Within ML-DFT-r2SCAN, the (110) face of Ca3Hf2Ge5 (No. 62) is found to have a work function φ of 3.54 eV. Within ML-DFT-r2SCAN, the (001) face of HfSb2 (hafnium diantimonide) (No. 12) is found to have a work function φ of 4.93 eV. Within ML-DFT-r2SCAN, the (100) face of La2AgGa (No. 225) is found to have a work function φ of 3.38 eV. The (01-18) face of Ti2BS (No. 166) was studied in ML-DFT-PBEsol, where its work function φ equals 4.10 eV. The (10-1) face of Ni6Cu3Ga2Si (No. 71) was studied in ML-DFT-r2SCAN, where its work function φ equals 4.72 eV. The (10-11) surface of Ba6Nb3Zn8Sn8Mo2 (R-3m) was studied in ML-DFT-r2SCAN, where its work function φ equals 3.15 eV. Within ML-DFT-r2SCAN, the (10-10) face of Mn2Rh3Sb (No. 164) is found to have a work function φ of 4.30 eV. The (100) face of AlGa4Ag2Sb2Rh (No. 38) was studied in ML-DFT-r2SCAN, where its work function φ equals 4.45 eV.